Estimated by a model fitted to DFT

compound; space group; case; method; remark; result
monoclinic HfO₂; -; Se substitutional on O neighboring a Ti substitutional on Hf; ML-estimated hybrid DFT (HSE06); -; binding energy Eb (> 0 is attractive) for Se_O (q = 0) + Ti_Hf (q = -1) -> (Se_O-Ti_Hf) (q = -1) 0.66 eV
α-quartz SiO2; P3221; Ga on Si's site next to Na on Si's site; estimated hybrid DFT (HSE06); shallow levels aren't counted; Ec − ε(2−/−) 4.77 eV
β-Ga₂O₃; -; Hf diffusing interstitially, 2+ charge state; ML-predicted DFT (r2SCAN); -; migration barrier 1.78 eV
sapphire (Al₂O₃); -; P substitutional on Al neighboring a Ti substitutional on Al; ML-hybrid DFT (HSE06); shallow levels aren't counted; ε(+/2+) − Ev 4.53 eV
diamond cubic Si; -; interstitial Cl neighboring interstitial Cr; surrogate hybrid DFT (HSE06); -; binding energy Eb (> 0 is attractive) for Clᵢ (q = +1) + Crᵢ (q = +1) -> (Clᵢ-Crᵢ) (q = +2) 0.14 eV
4H-CSi; -; Sn substitutional on Si neighboring a Sn substitutional on Si; estimated hybrid DFT (HSE06); -; binding energy Eb (> 0 is attractive) for Sn_Si (q = 0) + Sn_Si (q = 0) -> (Sn_Si-Sn_Si) (q = 0) -0.17 eV
ordered Hf₀.₅Zr₀.₅O₂; Pc, monoclinic; C substitutional on O neighboring a Li substitutional on Hf, chemically ordered alloy; ML-predicted hybrid DFT (HSE06); -; binding energy Eb (> 0 is attractive) for neutral pair from neutral constituents 7.84 eV
zincblende AsGa; -; O diffusing interstitially, 2- charge state; ML-estimated DFT (r2SCAN); -; migration barrier 1.8 eV